Surrogate-model predictions

Calculations on orthorhombic perovskite barium titanate (010) with a lanthanum monosulfide (100) overlayer with ML-predicted r2SCAN+rVV10 (remark: this method failed a lab check: work of separation) yield an interfacial work of separation of 1.41 J/m2. With ML-predicted r2SCAN+rVV10, we obtain for distrontium germanide (001) with an aluminum fluoride (10-11) overlayer an interfacial work of separation of 1.3 J/m2. Calculations on orthorhombic perovskite barium titanate (100) with a Ca2PI (10-14) overlayer with ML-predicted r2SCAN+rVV10 yield an interfacial work of separation of 1.04 J/m2. Calculations on beryllium aluminate (100) with a CoPt (101) overlayer with ML-predicted r2SCAN+rVV10 (remark: this method failed a lab check: work of separation) yield an interfacial work of separation of 1.96 J/m2. Calculations on I4/m Ti5Se4(110) on P-3m1 CaCd2As2(10-11) with ML-predicted r2SCAN+rVV10 (remark: this method failed a lab check: work of separation) yield an interfacial work of separation of 0.65 J/m2. Calculations on barium hexafluorotitanate (11-20) with a RbLuSe2 (10-14) overlayer with ML-predicted r2SCAN+rVV10 yield an interfacial work of separation of 0.35 J/m2. With ML-predicted r2SCAN+rVV10, we obtain for P6/mmm FeSn(20-21) on P-3m1 Ta2C(10-10) an interfacial work of separation of 3.59 J/m2. Calculations on lanthanum tristannide (100) with a niobium digermanide (10-10) overlayer with ML-predicted r2SCAN+rVV10 yield an interfacial work of separation of 2.05 J/m2.